Learned estimates of DFT results for real and hypothetical materials:

| Crystal | Space group | Method | Result |
|---|---|---|---|
| ScIrRh2B | #87 | ML-r2SCAN | plasma energy ħω_p 3.55 eV |
| Ta4Fe4Bi3As | I4/mmm | ML-r2SCAN | plasma energy ħω_p 2.15 eV |
| Ti25Nb5Al12Zn8 | Imm2 | ML-r2SCAN | plasma energy ħω_p 1.51 eV |
| Y3Pt2Ge4 | #12 | ML-r2SCAN | plasma energy ħω_p 3.24 eV |
| YAg2Ga4 | #15 | ML-r2SCAN | plasma energy ħω_p 4.09 eV |
| RuBe3 | #139 | ML-r2SCAN | plasma energy ħω_p 3.43 eV |
| ZrTi3VAu9 | P4/mmm | ML-r2SCAN | plasma energy ħω_p 2.78 eV |
| LaMg2SnGe | #107 | ML-r2SCAN | plasma energy ħω_p 4.33 eV |
| YSc2Ti3 | P4/mmm | ML-r2SCAN | plasma energy ħω_p 2.28 eV |
| CsNiUSe3 | #63 | ML-r2SCAN+rVV10 | plasma energy ħω_p 1.19 eV |
| Rh8MnSb2 | #127 | ML-r2SCAN | plasma energy ħω_p 2.89 eV |
| Nb2In3Pd12Au6 | #139 | ML-r2SCAN, from the Fermi surface | mean plasma frequency 3.34 eV |
| CaLa3Te2PtC | R3m | ML-r2SCAN | plasma energy ħω_p 1.97 eV |
| BaYPt2Ge2 | #160 | ML-r2SCAN | plasma energy ħω_p 4.27 eV |
| Mn2F2PtAu2 | #12 | ML-r2SCAN | plasma energy ħω_p 3.31 eV |
| Sc2GeS | #166 | ML-r2SCAN+rVV10 | plasma energy ħω_p 2.98 eV |
| Tb6FeB14Ru | #194 | ML-r2SCAN | plasma energy ħω_p 2.09 eV |
| Y2Ag3Sb3 | R3c | ML-r2SCAN+rVV10 | plasma energy ħω_p 1.06 eV |
| Sr4MoAl3 | #25 | ML-r2SCAN | plasma energy ħω_p 2.32 eV |
| Hf2SnCu | Fm-3m | ML-r2SCAN | plasma energy ħω_p 4.06 eV |
| Ni2BiTe | P-6m2 | ML-r2SCAN | plasma energy ħω_p 5.31 eV |
| Pa2CoNiZn4 | #38 | ML-r2SCAN | plasma energy ħω_p 2.71 eV |
| MgGe9In2 | P4/mmm | ML-r2SCAN | plasma energy ħω_p 5.38 eV |
| Al15Fe3Sn2Ir10 | #2 | ML-r2SCAN | plasma energy ħω_p 2.56 eV |
| RhSb3 | #204 | ML-r2SCAN | plasma energy ħω_p 0.98 eV |
| CaIn12 | I4/mmm | ML-r2SCAN | plasma energy ħω_p 6.16 eV |
| Y3Co2Ga3 | #164 | ML-r2SCAN | plasma energy ħω_p 2.37 eV |
| Ca2GaSiAs | #11 | ML-r2SCAN+rVV10 | plasma energy ħω_p 0.55 eV |
| Y5CoIn2 | #55 | ML-r2SCAN | plasma energy ħω_p 1.79 eV |
| Pd7Ge2Zr | #139 | ML-r2SCAN | plasma energy ħω_p 4.00 eV |
| Th35N36 | #123 | ML-r2SCAN | plasma energy ħω_p 4.19 eV |
| U4O4Se3 | #38 | ML-r2SCAN | plasma energy ħω_p 0.47 eV |